Machine-learning estimates, not calculations

monoclinic HfO2 (P21/c), interstitial C paired with the S_O substitutional defect at nearest-neighbour distance | ML-estimated HSE06 (remark: shallow levels aren't counted) | 0/-2 level, VBM-referenced: 3.77 eV